# ML estimates for possibly hypothetical materials

Calculations on cubic BaF2(110) on trigonal HfS2(0001) with ML-r2SCAN+rVV10 with HSE06 band edges yield a CBM of BaF2 relative to HfS2 of 5.30 eV.
With ML-r2SCAN + SOC, we obtain for AlGd3S6 [No. 36] a spin splitting ΔCB of 0.3 meV.